Cs2K6RbNp3S12 (P2/m, no. 10) / ML-DFT (r2SCAN) / ion-clamped dielectric constant (r²SCAN) 4.72
VMnN (Pmn21, no. 31) / ML-DFT (r2SCAN) / estimated energy gap 0.00 eV
Mg2CdS3 (Cmc21, no. 36), (110) face / ML-r2SCAN+rVV10 / valence band maximum below the vacuum level 6.78 eV
FeTaNbO6 (P42nm, no. 102) / ML-hybrid DFT (HSE06) / ion-clamped dielectric constant 5.25
interface between chromium(110) and magnesium orthosilicate (100) / ML-r2SCAN+rVV10 (remark: this method failed a lab check) / ideal work of separation 1.17 J m-2
MgS1−xTex (x = 0.25)–GaAs1−xPx (x = 0.4375) heterointerface grown on GaAs(001) / ML-HSE06 + spin-orbit coupling (remark: this method failed a lab check) / valence band offset (MgS0.75Te0.25 relative to GaAs0.5625P0.4375) -1.00 eV
Hf7ZrAs8O8 (Immm, no. 71) / ML-r2SCAN+rVV10 / ω_p 2.85 eV
Pd11Ge3S2 (I4/mmm), (105) surface / ML-r2SCAN+rVV10 / vacuum work function 4.90 eV
CeV13Fe3Sn2 (Pmm2, no. 25) / ML-DFT (r2SCAN) / heat of formation -0.05 eV/atom
lanthanum gallate–lanthanum aluminate heterointerface grown on SrTiO3(001) / an ML model of a dielectric-dependent hybrid + spin-orbit coupling (remark: this method failed a lab check) / conduction band offset (LaAlO3 relative to LaGaO3) -0.20 eV
Sr2GaGeN (P21/m, no. 11), Fe-on-Ge substitution (Fe_Ge) / ML-r2SCAN with HSE06 band edges (remark: further charges may be stable) / (0/−1) CTL above the VBM 0.35 eV
amorphous Sb22As12Ge10S56 / ML-r2SCAN with HSE06's shift (remark: a learned potential made the glass; this method failed a lab check) / estimated Tauc gap 1.80 eV